GaCo5O12 in P-1 was studied in ML-r2SCAN+U+rVV10 and HSE06, where its reflectivity below the band gap equals 0.21.